1. Cmcm SrSn(010) on Fm-3m HfO2(111): ML-r2SCAN+rVV10 with HSE06 band edges (remark: this method failed a lab check) n-type SBH 0.39 eV
2. Ir5HgSn6 in P-3m1: ML-r²SCAN predicted band gap 0.00 eV
3. BeCu/ZnO (10-10) Schottky contact: ML-r²SCAN interface energy -1.43 J/m2
4. monoclinic As4InRb in No. 5: ML-r2SCAN and r2SCAN+rVV10 ε(0) 11.2
5. triclinic C13H12N4Te7 in No. 2: ML-r2SCAN+rVV10 predicted band gap 0.50 eV
6. trigonal Ba2O5W in No. 147: ML-r2SCAN+rVV10 ε(0) 19.2
7. tetragonal IInTe in No. 88: ML-HSE06 (remark: without LO-TO splitting) highest Γ-point phonon frequency 192 1/cm
8. Fm-3m LiH (100) on top of P4/nmm LaOF (001): ML-r2SCAN+rVV10 with HSE06 band edges valence band lineup (film measured from the substrate) 1.67 eV
9. Mo (110)/matlockite-type BiOCl (001): ML-r2SCAN+rVV10 with HSE06 band edges n-type SBH -0.10 eV
10. amorphous SiO2/HfO2 with an oxide layer of Zr: ML-r²SCAN (remark: a learned potential made the glass; this method failed a lab check; the HfO2 is largely crystalline) threshold voltage shift -0.091 V
11. Re2P/InGaP2 (001) Schottky contact: ML-r2SCAN with HSE06 band edges (remark: this method failed a lab check) n-type SBH 0.81 eV
12. a-Hf–Al–Ta–O (25.7 at.% Hf, 7.2 at.% Al, 1.4 at.% Ta and 65.7 at.% O): ML-r²SCAN (remark: a learned potential made the glass) ε(0) 17.3
13. Ti3Pt/CdTe (110) Schottky contact: ML-r2SCAN with HSE06 band edges (remark: this method failed a lab check) n-type SBH -0.07 eV
14. monoclinic NbTi3Zn in No. 12: ML-r²SCAN predicted band gap 0.00 eV
15. InGa3As4 in P-43m, Ge on As's site: ML-HSE06 (remark: further charges may be stable) (0/−1) acceptor level above the valence band 0.05 eV
16. ZrAl3/β-Ga2O3 (010) Schottky contact: ML-r2SCAN with HSE06 band edges (remark: this method failed a lab check) n-type SBH 0.06 eV
17. LaAlO3/LaGaO3 on SrTiO3(001): an ML model of a dielectric-dependent hybrid with spin–orbit coupling (remark: this method failed a lab check) valence band lineup (first layer measured from the second layer) 0.14 eV
18. amorphous GaSb alloy (atomic ratio Ga:Sb = 63:37): ML-r2SCAN+rVV10 (remark: a learned potential made the glass) mass density ρm 5.79 g/cm^3
19. amorphous Si80Mg20 oxynitride with 14% N: ML-HSE06 (remark: a learned potential made the glass) predicted Eg (with band tails) 4.81 eV
20. cubic Fe2Nb3Pd3 in No. 230: ML-r2SCAN, quasi-harmonic to first order mean linear thermal expansion coefficient at 300 K from r2SCAN 9.6 ppm/K
21. monoclinic La2O4 in No. 12, Cl incorporated on the O sublattice (Cl_O): ML-r2SCAN with HSE06 band edges (remark: further charges may be stable) (0/−1) acceptor level above the valence band 2.22 eV
22. orthorhombic Ba4O8SbY(111) in No. 65, from the bulk band edges: ML-r²SCAN ionization potential (IP) 3.81 eV
23. Al2Se2Te in Imm2: ML-HSE06 clamped-ion dielectric permittivity ε(∞) 5.88
24. ZnAg in Pm-3m: ML-r²SCAN intrinsic resistivity at 300 K 5.2 μΩ-cm